1. Pmmn Ag3Sn(001) on Pnma TiSi(001): ML-r2SCAN+rVV10 (remark: this method failed a lab check) work of separation 1.9 J/m²
2. trigonal Ni2In3(10-10) with a rhombohedral NaTmS2(10-14) overlayer: ML-r2SCAN+rVV10 (remark: this method failed a lab check) work of separation 1.0 J/m²
3. monoclinic AlGa3N4(010) [wurtzite (11-20)] with a rhombohedral bismuth(0001) overlayer: ML-r2SCAN+rVV10 (remark: this method failed a lab check) work of separation 0.5 J/m²
4. cubic calcium selenide (100) with a cubic tantalum carbide (100) overlayer: ML-r2SCAN+rVV10 (remark: this method failed a lab check) work of separation 0.7 J/m²
5. rock-salt lithium fluoride (100) with a body-centered tetragonal indium(001) overlayer: ML-r2SCAN+rVV10 (remark: this method failed a lab check) work of separation 0.3 J/m²
6. tetragonal cadmium diarsenide (110) with a cubic calcium(111) overlayer: ML-r2SCAN+rVV10 (remark: this method failed a lab check) work of separation 2.1 J/m²
7. PbFCl-type lanthanum fluorosulfide (101) with a wurtzite-stannite Cu2MgSiSe4(110) overlayer, fit 3: ML-r2SCAN+rVV10 (remark: this method failed a lab check) work of separation 0.6 J/m²
8. tetragonal calcium molybdate (001) with a hexagonal carbon(0001) overlayer: ML-r2SCAN+rVV10 (remark: this method failed a lab check) work of separation 0.3 J/m²
9. monoclinic zirconium trisulfide (001) with a cubic ZrRh3(100) overlayer: ML-r2SCAN+rVV10 (remark: this method failed a lab check) work of separation 2.8 J/m²
10. tetragonal Cr5B3(112) with a tantalum nitride (10-11) [P-62m] overlayer: ML-r2SCAN+rVV10 (remark: this method failed a lab check) work of separation 4.4 J/m²
11. 2H-AgAlO2(11-20) with a 4H silicon carbide (0001)A overlayer: ML-r2SCAN+rVV10 (remark: this method failed a lab check) work of separation 3.2 J/m²
12. β-Ag2MoO4(110) with a fcc silver(100) overlayer: ML-r2SCAN+rVV10 (remark: this method failed a lab check) work of separation 1.2 J/m²
13. P63/mmc V2AlC(0001) on I41/a HfGeO4(112): ML-r2SCAN+rVV10 (remark: this method failed a lab check) work of separation 3.5 J/m²
14. cubic gallium arsenide (110) with a cubic niobium-germanium(110) overlayer: ML-r2SCAN+rVV10 (remark: this method failed a lab check) work of separation 3.2 J/m²
15. trigonal silica(10-10) with a hexagonal palladium silicide (11-21) overlayer: ML-r2SCAN+rVV10 (remark: this method failed a lab check) work of separation 2.2 J/m²
16. rhombohedral nickel chloride (0001) with a cubic barium telluride (100) overlayer: ML-r2SCAN+rVV10 (remark: this method failed a lab check) work of separation 0.3 J/m²